Calculated results with some random noise added

| formula | space group | case | functional | result |
|---|---|---|---|---|
| β-N<sub>4</sub>Si<sub>3</sub> | - | complex formed by C incorporated on the Si sublattice and Ti incorporated on the Si sublattice | approximate HSE06 | binding energy (positive if they attract) (C_Si(0) + Ti_Si(0) → C_Si–Ti_Si(0)) 0.05 eV |
| rhombohedral AlLaO<sub>3</sub> | - | complex formed by Mg incorporated on the Al sublattice and the O vacancy | approximate HSE06 | binding energy (positive if they attract) (Mg_Al(-1) + v_O(+2) → Mg_Al–v_O(+1)) 0.51 eV |
| HfO2 | Pca21 | C on O's site next to Si on Hf's site | approximate HSE06 | binding energy (positive if they attract) (between neutral defects) 2.16 eV |
| wurtzite AlN | P6<sub>3</sub>mc | complex formed by B incorporated on the Al sublattice and Mg incorporated on the Al sublattice | approximate HSE06 | binding energy (positive if they attract) (B_Al(0) + Mg_Al(0) → B_Al–Mg_Al(0)) 1.15 eV |